formula & space group & case & theory & heat-capacity-weighted anharmonic phonon linewidth as a percentage of frequency \\
\hline
orthorhombic ordered Sr$_{0.5}$Ca$_{0.5}$Al$_2$O$_4$ & Pnnm, #58 & for T = 300 K & ML-r2SCAN & 3.30 \\
rhombohedral Bi$_8$Sc$_7$DyO$_{24}$ & R3c, #161 & for T = 300 K & ML-r2SCAN & 4.79 \\